Estimates for ideal, clean interfaces

| crystal | method | work of separation (WoS) [J m⁻²] |
|---|---|---|
| cubic YbPd(110)/monoclinic TiO(001) | ML-predicted r2SCAN+rVV10 | 1.9 |